formula; space group; method; isochoric specific heat at 298 K [J/(g K)]
CaIr; P-62m; ML-r2SCAN+rVV10; 0.20
Cd3Se2S; #9; ML-r2SCAN+rVV10; 0.27
MgAs2F12; #5; ML-r2SCAN+rVV10; 0.70
MnNiGeO4; P4122; ML-r2SCAN+U; 0.53
EuHBr; P4/nmm; ML-DFT-r2SCAN; 0.24
Y3Cd2N7Cl8; #1; ML-DFT-r2SCAN; 0.49
CuRuO4; #14; ML-r2SCAN+U; 0.50
Mg6Sn2Ge; #65; ML-DFT-r2SCAN; 0.46
YbSm3Al6Zn2Ni4; #21; ML-DFT-r2SCAN; 0.32
CsSi3BP4; C2/m; ML-DFT-r2SCAN; 0.50
Li(HF)(H2PO4); #14; ML-DFT-r2SCAN; 1.1
Lu5Gd3O12; I212121; ML-DFT-r2SCAN; 0.27
NaBaSiCl7; #62; ML-DFT-r2SCAN; 0.53
Sr6PdSe5; #12; ML-r2SCAN+rVV10; 0.28
KRuSbO5; P21/c; ML-DFT-r2SCAN; 0.45
RbMnO4; #62; ML-DFT-r2SCAN; 0.55
TlLiS2; I-42d; ML-DFT-r2SCAN; 0.33
Sr2GeSe2S2; #11; ML-r2SCAN+rVV10; 0.35
Be3In2Hg3S8Cl2; #119; ML-DFT-r2SCAN; 0.33
Li2CeCoO4; #121; ML-r2SCAN+U; 0.58
CaBiVO5; #2; ML-DFT-r2SCAN; 0.40
BaLaCuSe3; #62; ML-DFT-r2SCAN; 0.25
GeY2Te3; #12; ML-r2SCAN+rVV10; 0.23
Zn2WO5; #7; ML-DFT-r2SCAN; 0.39